| Crystal | Space group | Method | Absorption cross section per unit volume of a small sphere in water from 700 to 1350 nm [μm²/μm³] |
|---|---|---|---|
| Ca3AgAl8 | R3m | ML-r²SCAN | 4.17 |